Estimates, from a fitted model

Columns: ML-estimated formation enthalpy per atom [eV/atom]; ML-estimated atomic volume [Å³]
Cd1 Co2 O3, -1.3 10.99
La5 Pt2, -0.76 30.7
Br1 La1 Te1, -2.0 31.6
As2 Ba4 O9, -2.7 16.83
Ni1 Sn3 Tb1, -0.54 22.2
F10 Fe1 Si2, -3.2 13.24
nickel(III) oxide (Ni2O3), -1.0 9.26
S1 Sr2 Te1, -2.2 31.8
B1 Sn3, 0.00 21.3
NBr, 0.23 28.0
Fe1 Li2 Sn1 Te4 (I-42m), -0.52 29.7
O5 Sc2 Se1, -2.8 13.61
N2 O7 Pt1, -0.30 12.74
Zr0.9Ti0.1N0.56, -1.5 15.09
O11 S2 Si2 W1, -2.0 13.57
Co1 Ga1 O3, -1.8 9.30
CsCa0.99Tm0.01Cl3, -2.7 31.7
CaBi6O10, -1.5 16.26
Bi8 Os3 Rh1, 0.07 24.6
Bi2 O11 Sr5, -2.3 15.64
CaCeGe4O11, -2.5 12.94
LuAl6Zn3VO16, -3.0 10.16
Ga1 Mg2 V1, -0.11 17.54
Br1 Ce1 O1, -3.3 21.3
CoSnO3, -1.7 11.24
Cs3SbO4, -1.8 24.5
copper selenate (CuSeO4), -0.8 12.29
As1 Ga4, -0.12 21.4
TiC0.6825Si0.2275, -0.9 11.73
Ag1 Gd1 Na1 S3, -1.4 22.0
Ag2 Ta1, 0.19 16.93
LaO3S, -2.7 14.12